Within ML-r2SCAN shifted to the HSE06 gap+SOC, Ra8Pb2Se5S5 (P-1) is found to have an index of refraction n for 589 nm light of 2.7. Within ML-r2SCAN+rVV10 shifted to the HSE06 gap, Ga(OH)2Cl (P2_1/m) is found to have an index of refraction n for 589 nm light of 1.7. Within ML-r2SCAN shifted to the HSE06 gap, CoAl3(RhO3)4 (C2) is found to have an index of refraction n for 589 nm light of 2.7. Within ML-r2SCAN+rVV10 shifted to the HSE06 gap, Cs2BiTe2I (P-3m1) is found to have an index of refraction n for 589 nm light of 3.3. Rb2Cu2HfSe4 (C222) was studied in ML-r2SCAN+rVV10 shifted to the HSE06 gap, where its index of refraction n for 589 nm light equals 2.5. Na4Y2Se3S4 (P2) was studied in an ML model of an independent-particle absorption spectrum (r2SCAN+rVV10, shifted to HSE06's gap), where its index of refraction n for 589 nm light equals 2.6. C13H12ClSeO3S (P-1) was studied in ML-r2SCAN+rVV10 shifted to the HSE06 gap, where its index of refraction n for 589 nm light equals 1.9. Within an ML model of an independent-particle absorption spectrum (r2SCAN, shifted to HSE06's gap), the manganese fluoride Mn13F42 (Pm) is found to have an index of refraction n for 589 nm light of 1.9. the copper tin mercury fluoride CuSn2HgF8 (P2_1) was studied in ML-r2SCAN+rVV10 shifted to the HSE06 gap, where its index of refraction n for 589 nm light equals 1.8. Within ML-r2SCAN shifted to the HSE06 gap, the sodium lanthanum vanadium sulfide Na2LaVS4 (P2/m) is found to have an index of refraction n for 589 nm light of 2.5. Within ML-r2SCAN shifted to the HSE06 gap, the cesium potassium palladium fluoride CsKPdF6 (P3m1) is found to have an index of refraction n for 589 nm light of 1.6. Within ML-r2SCAN+U+rVV10 shifted to the HSE06 gap, NaMnICl2 (P2_1/m) is found to have an index of refraction n for 589 nm light of 1.8. Within ML-r2SCAN shifted to the HSE06 gap, the strontium gallium fluoride SrGaF5 (P2_12_12_1) is found to have an index of refraction n for 589 nm light of 1.5. Within ML-r2SCAN+rVV10 shifted to the HSE06 gap, C12H13CdClO6S2 (P2_1) is found to have an index of refraction n for 589 nm light of 1.8. Within ML-r2SCAN shifted to the HSE06 gap, Dy3Zr2O6Cl5 (C2/m) is found to have an index of refraction n for 589 nm light of 1.9. Within ML-r2SCAN shifted to the HSE06 gap, the radium lead tungsten oxide Ra2PbW2O9 (P2_12_12_1) is found to have an index of refraction n for 589 nm light of 2.1. BaPbSeIF (P4/nmm) was studied in ML-r2SCAN shifted to the HSE06 gap, where its index of refraction n for 589 nm light equals 2.8. RaMn(SeO3)2 (P2_1/c) was studied in ML-r2SCAN+U shifted to the HSE06 gap, where its index of refraction n for 589 nm light equals 1.8. Within ML-r2SCAN shifted to the HSE06 gap, the cesium strontium protactinium oxide CsSr2PaO5 (Immm) is found to have an index of refraction n for 589 nm light of 1.9. Ca12Cd4Se15S (Pm) was studied in ML-r2SCAN+rVV10 shifted to the HSE06 gap, where its index of refraction n for 589 nm light equals 2.5. Ba7Na7U7Sn3N25 (Imma) was studied in ML-r2SCAN shifted to the HSE06 gap, where its index of refraction n for 589 nm light equals 2.7. Within ML-r2SCAN+rVV10 shifted to the HSE06 gap, Pb4Fe2S4I5 (I4/m) is found to have an index of refraction n for 589 nm light of 3.1. Within ML-r2SCAN+rVV10 shifted to the HSE06 gap, C16H18Hf3N2O18P4 (P-1) is found to have an index of refraction n for 589 nm light of 1.8. Within ML-r2SCAN+U shifted to the HSE06 gap, Cs3Al2F9 (P63/mmc) is found to have an index of refraction n for 589 nm light of 1.5. the lithium manganese bromide Li6MnBr8 (I4/mmm) was studied in ML-r2SCAN+U shifted to the HSE06 gap, where its index of refraction n for 589 nm light equals 1.9. Within ML-r2SCAN+rVV10 shifted to the HSE06 gap, Au2In2TeS3 (C2) is found to have an index of refraction n for 589 nm light of 3.2. Within ML-r2SCAN+rVV10 shifted to the HSE06 gap, K2CaGeCl6 (P-1) is found to have an index of refraction n for 589 nm light of 1.8. NdSc(BH4)6 (Fm-3) was studied in ML-r2SCAN shifted to the HSE06 gap+SOC, where its index of refraction n for 589 nm light equals 1.7. Within ML-r2SCAN shifted to the HSE06 gap, EuMoO4Cl (P-1) is found to have an index of refraction n for 589 nm light of 2.1. RbMnCl3 (Cmcm) was studied in ML-r2SCAN shifted to the HSE06 gap+SOC, where its index of refraction n for 589 nm light equals 1.8. Y2BiB6Se18 (Pnma) was studied in ML-r2SCAN+rVV10 shifted to the HSE06 gap, where its index of refraction n for 589 nm light equals 3.1. Within ML-r2SCAN shifted to the HSE06 gap, Rb3Li7Hf3Zr3S17 (Cmcm) is found to have an index of refraction n for 589 nm light of 2.6.